# Values estimated by a neural network for known or invented materials (not calculations)

crystal  symmetry  theory  remark  result
triclinic NaSiSe2  P1, No. 1  ML-DFT (r2SCAN)  -  hole mass 1.58 m_e
amorphous Nb0.71P0.29O1.76N0.5  -  ML-DFT (r2SCAN)  a learned potential made the glass  low-frequency dielectric constant 18.6
amorphous Si76Al20Ti4 oxide  -  ML-hybrid DFT (HSE06)  a learned potential made the glass  estimated electronic band gap taking tail states into account 4.94 eV
monoclinic AuCuTiSnO4  P2/m, No. 10  ML-DFT (r2SCAN)  -  bulk modulus K 133 GPa
tetragonal Bi2O2Se(112)/C49 ZrSi2(001), lattice match 3  -  ML-r2SCAN+rVV10  this method failed a lab check  work of separation W_sep 1.31 J/m²
tetragonal RbTlMgF4  I4mm, No. 107  ML-DFT (r2SCAN)  -  conduction-band effective mass 0.67 m_e
GaSb/InxGa1−xAs (x = 0.6875) heterojunction, pseudomorphic on InAs(001)  -  ML-HSE06 + SOC  this method failed a lab check  electron barrier from GaSb into In0.6875Ga0.3125As -0.89 eV
1L PdSe2/Al(100) interface  -  ML-r2SCAN+rVV10 with HSE06 band edges  this method failed a lab check  electron injection barrier 1.07 eV
sulvanite-type Cu3TaTe4(100)/cubic ScPdSb(100)  -  ML-r2SCAN+rVV10  this method failed a lab check  work of separation W_sep 1.07 J/m²
tetragonal Hf2ScRuAsS3  P4/nmm, No. 129  ML-r2SCAN+rVV10  -  estimated energy gap 0.00 eV
tetragonal In15Ge4Au8  P-4, No. 81  ML-DFT (r2SCAN)  without LO-TO splitting  highest phonon wavenumber at q = 0 (without LO–TO splitting) 174 1/cm
tetragonal Ni3Zr2Mg  P4/mmm, No. 123  ML-DFT (r2SCAN)  -  bulk modulus K 124 GPa